These calculated values have been blurred a little, so none is exact.

The approximate HSE06 with spin–orbit coupling value of the conduction band offset (second layer relative to the first layer) for In0.375Al0.625P/Al0.4375Ga0.5625As on GaAs(001) is about 0.01 eV.
The table lists the approximate HSE06 with spin–orbit coupling conduction band offset (second layer relative to the first layer) for the GaN/Al0.5625Ga0.4375N heterojunction (substrate: Al0.8125Ga0.1875N(0001)) as 0.6 eV.
If you need the conduction band offset (second layer relative to the first layer) for the Si0.09375Ge0.90625/In0.4375Ga0.5625As0.0625P0.9375 heterojunction (substrate: Ge(110)) (remark: this method failed a lab check: barrier for electrons), approximate HSE06 with spin–orbit coupling gives 0.37 eV.
Entry for the K0.5Na0.5NbO3/La0.5Y0.5ScO3 heterojunction (substrate: K0.5Na0.5NbO3(001)) (remark: this method failed a lab check: barrier for electrons): approximate dielectric-dependent hybrid with spin–orbit coupling conduction band offset (second layer relative to the first layer) = 3.30 eV.
